Approximate values from a learned model for real and hypothetical materials

With ML-r2SCAN with HSE06 band edges, we obtain for a Br antisite on the Pb site in SrPb₂O₂Br₂ (space group C2/m) (in the growth that favours it most) (remark: further charges may be stable) an energy of defect formation with the Fermi level at the gap centre of 2.10 eV.
Calculations on Na₂BeGeTe₄ (space group I4̄2m) with ML-r2SCAN+rVV10 yield a r2SCAN-BTE orientationally averaged lattice thermal conductivity at 300 K in the isotopically pure limit of 0.94 W/(m K).
With ML-DFT-r2SCAN, we obtain for ZrNb₄S₈ (space group P6₃/mmc) an E_f of -1.47 eV per atom.
With ML-r2SCAN with HSE06 band edges, we obtain for an O antisite on the B site in In₇BO₈ (space group Cm) (in the growth that favours it most) (remark: further charges may be stable) an energy of defect formation with the Fermi level at the gap centre of 4.89 eV.
With ML-DFT-r2SCAN, we obtain for Cd₂HfSn₂O₈ (space group C2/m) an estimated energy gap of 2.33 eV.
With ML-r2SCAN+rVV10, we obtain for TiSbS₃ (space group Pnma) a modulus of rigidity (G) of 24.6 GPa.
Calculations on Hg₂PuF₄ (space group C2/m) with ML-DFT-HSE06 yield an estimated energy gap of 0.00 eV.
Calculations on the (20-1) surface of As2Se2S (space group C2/m) with ML-r2SCAN+rVV10 yield an ionization potential of 5.26 eV.
Calculations on CrSi on Ga2AsSb(001) with ML-DFT-r2SCAN yield an interfacial energy γ of 1.68 J/m².
Calculations on amorphous Si68Zr22Co10 oxide with ML-r2SCAN with HSE06's shift (remark: a learned potential made the glass; this method failed a lab check) yield an estimated E_Tauc of 5.44 eV.
Calculations on the AlGaSb (Al content 37.5%)–AlAsSb (Sb content 87.5%) heterointerface, (001) orientation, at the in-plane lattice constant of GaSb with ML-HSE06+SOC (remark: this method failed a lab check) yield an Ec(second layer) - Ec(first layer) of 0.08 eV.
With ML-DFT-HSE06, we obtain for a-Ti₀.₇₄Si₀.₂₂Ta₀.₀₄O₂.₀₂ (remark: a learned potential made the glass) an estimated Eg including tail states of 4.03 eV.
With ML-DFT-r2SCAN, we obtain for Mg and In on each other's sites in BaMg9In2 (space group I41/amd) (charge: 0) an energy required to interchange two atoms on nearby lattice sites of 0.41 eV.
Calculations on MgIn₂S₄(100) with a Ba₂ZrO₄(001) overlayer with ML-r2SCAN+rVV10 (remark: this method failed a lab check) yield an ideal work of separation (W_sep) of 0.63 J/m².
Calculations on I4/m Ga2Te5(100) on Fd-3m Si(100) with ML-r2SCAN+rVV10 (remark: this method failed a lab check) yield an ideal work of separation (W_sep) of 1.24 J/m².
With ML-r2SCAN+rVV10 with HSE06 band edges, we obtain for the As(0001)/Xe(111) interface (remark: this method failed a lab check) a barrier height ΦBn of 3.28 eV.
Calculations on a Se antisite on the Sm site in SmIrSe₃ (space group Pnma) with ML-r2SCAN with HSE06 band edges (remark: further charges may be stable; 4f levels left out) yield an E(0/−) - E_VBM of 0.58 eV.
Calculations on a (130) slab of K₂CaCdBi₂ (space group Ibam) (from the bulk band edges) with ML-DFT-r2SCAN yield an ionization potential of 3.12 eV.
With ML-r2SCAN+rVV10, we obtain for ZnIn2GaSb4 (space group P-31m) an E_f of -0.02 eV per atom.
With ML-r2SCAN+rVV10, we obtain for AgInTe₂(110) with a Rb₂HgO₂(101) overlayer (remark: this method failed a lab check) an ideal work of separation (W_sep) of 0.31 J/m².
Calculations on Mn₁₀Tl₁₈In₃Ga₂Au₂₇ (space group R3m) with ML-DFT-r2SCAN yield an estimated energy gap of 0.00 eV.
With ML-r2SCAN+rVV10, we obtain for silver chromium diselenide (AgCrSe₂) (space group R3m) (remark: without LO-TO splitting) a highest-frequency Γ mode without LO–TO splitting of 287 cm^-1.
Calculations on Sc₃ZnSn₃Au₂ (space group P6̄2m) with ML-DFT-r2SCAN yield a modulus of rigidity (G) of 25.5 GPa.
With ML-DD-RSH-CAM, we obtain for Sb vacancy in NaLi3Ag2Sb2 (space group P-4m2) (remark: further charges may be stable) an E(+/0) - E_VBM of 0.44 eV.
Calculations on CoNi₅SbTe₅ (space group Cmmm) with ML-DFT-HSE06 yield an estimated energy gap of 0.00 eV.
With ML-DFT-r2SCAN, we obtain for Ag₃Ge₂ (space group P3̄m1) an estimated energy gap of 0.00 eV.
With ML-DFT-r2SCAN, we obtain for the amorphous Al₂O₃/crystalline ReTa interface (remark: a learned potential made the glass; this method failed a lab check) a Φm,eff of 4.21 eV.
Calculations on a (213̄0) slab of La₃SnN (space group P6₃/mmc) with an ML model of the study of adsorption in HSE06+D4 (starting from r2SCAN's structures) yield a ΔE_ads(NH₃) at the HSE06-D4 level of -1.05 eV.
With ML-r2SCAN+rVV10, we obtain for the ScN(001)/Nb(110) interface (remark: this method failed a lab check) a separation work of 2.07 J/m².
Calculations on Ba₃Fe₂Ga₉ (space group Immm) with ML-DFT-r2SCAN yield an estimated energy gap of 0.00 eV.
With ML-DFT-r2SCAN, we obtain for a (011) slab of Y₂Ru₂Ta (space group Immm) a work function Φ of 3.26 eV.
With ML-r2SCAN with HSE06 band edges, we obtain for a Ga/ZnO(0001) stack (remark: this method failed a lab check) a barrier height ΦBn of -0.12 eV.